Surrogate-model predictions (not first-principles results)

With ML-r²SCAN, we obtain for Sc$_2$Fe$_5$SiZn$_2$ (P4/mbm) an ω$_p$ of 2.85 eV.
With ML-r²SCAN, we obtain for Hf2Pt (C2/m) an ω$_p$ of 3.18 eV.
With ML-r²SCAN, we obtain for BaLaGa$_4$ (Immm) an ω$_p$ of 2.63 eV.
Calculations on Sn$_5$Al$_5$Sb (P4mm) with ML-r²SCAN yield an ω$_p$ of 6.20 eV.
Calculations on Pd$_2$Pt$_3$Cu$_4$ (C2/m) with ML-r²SCAN yield an ω$_p$ of 4.35 eV.
Calculations on Sr$_2$P$_3$Pd$_6$Ru$_3$ (P3m1) with ML-r²SCAN yield an ω$_p$ of 3.09 eV.
Calculations on IrMg$_2$S$_4$ (C2/m) with ML-r²SCAN yield an ω$_p$ of 1.90 eV.
With ML-r²SCAN, we obtain for SrAgHgB4Pd6 (P4/mmm) an ω$_p$ of 4.46 eV.
With ML-r2SCAN, from the Fermi surface, we obtain for Sc$_4$Fe$_3$Ge (Im$\bar{3}$m) an average plasma frequency ω$_p$ of 3.61 eV.
Calculations on Zr$_9$Nb$_3$CN$_9$ (P222$_1$) with ML-r²SCAN yield an ω$_p$ of 3.38 eV.
Calculations on Mg$_2$BeSi$_2$ (Immm) with ML-r²SCAN yield an ω$_p$ of 5.38 eV.
With ML-r²SCAN, we obtain for SeRh$_2$GeSr (P4/nmm) an ω$_p$ of 3.54 eV.
Calculations on Sc8Tl3NO3 (R-3m) with ML-r²SCAN yield an ω$_p$ of 2.23 eV.
Calculations on Ta$_6$Mn$_5$Ni$_4$MoPt$_2$ (Imm2) with ML-r²SCAN yield an ω$_p$ of 2.02 eV.
With ML-r²SCAN, we obtain for CuRh5Se8 (F-43m) an ω$_p$ of 1.84 eV.
Calculations on Sr3Rh2Ga9 (Immm) with ML-r²SCAN yield an ω$_p$ of 3.29 eV.
Calculations on Nd4ScZn (I422) with ML-r²SCAN yield an ω$_p$ of 2.40 eV.
Calculations on Zr$_2$CoAl$_3$ (Cm) with ML-r²SCAN yield an ω$_p$ of 2.21 eV.
Calculations on Ti$_6$BP$_2$C (P2/c) with ML-r²SCAN yield an ω$_p$ of 2.35 eV.
Calculations on Y$_2$ScIn (Pnma) with ML-r²SCAN yield an ω$_p$ of 1.36 eV.
With ML-r²SCAN, we obtain for Ti$_8$AlGeTe$_2$N$_4$ (C2) an ω$_p$ of 2.41 eV.
Calculations on Y$_{18}$CdP$_3$Se$_{13}$ (Pca2$_1$) with ML-r²SCAN yield an ω$_p$ of 2.26 eV.
Calculations on La$_3$Au$_2$Sb$_3$ (P6$_3$/mmc) with ML-r2SCAN+rVV10 yield an ω$_p$ of 0.74 eV.
Calculations on YCuZn (Imm2) with ML-r²SCAN yield an ω$_p$ of 4.21 eV.